Machine-learning estimates, not calculations

When the first-neighbour pair formed by the Cl-on-O substitution and the V_O defect in rutile GeO2 [P42/mnm] is calculated with ML-predicted HSE06, the neutral binding energy is 0.58 eV.
When the nearest-neighbour pair of a single Be interstitial and the Fe_i defect in bulk hexagonal BN is calculated with estimated HSE06, the binding energy for Be_i(+2) + Fe_i(+1) → Be_i–Fe_i(+3) is -1.67 eV.
When vacancy-mediated La diffusion in MgO [Fm-3m] (rock-salt, on Mg's site, paired with a vacancy of Mg, charge -1) is calculated with ML-r2SCAN, the long-range migration barrier is 3.09 eV.
When one Sn atom in place of a host Ge atom and N on the Si sublattice side by side in SiGe, ordered as zinc blende (the real alloy is random) is calculated with ML-HSE06, the binding energy (positive if they attract) (Fermi level at the conduction band's bottom) is 0.47 eV.
When the nearest-neighbour pair of La at a site normally held by Hf and interstitial Ni in monoclinic HfO2 is calculated with surrogate HSE06, the fixed-charge binding energy for La_Hf(-1) + Ni_i(+1) → La_Hf–Ni_i(0) is 0.51 eV.
We ran surrogate HSE06 on one Cr atom in an interstitial position immediately neighbouring Fe on the Al sublattice in α-Al2O3 and found that its binding energy at E_F = the conduction band's bottom is 0.84 eV.
We ran estimated HSE06 on the Ti vacancy and interstitial Cl on neighbouring sites in anatase TiO2 (remark: shallow levels aren't counted) and found that its (+1/-3) level measured from the valence band maximum is 1.8 eV.
When the Ni interstitial immediately neighbouring K substituting for Y in cubic Y2O3 [Ia-3] is calculated with ML-HSE06, the defect-pair binding energy for K_Y(-2) + Ni_i(0) → K_Y–Ni_i(-2) is 0.36 eV.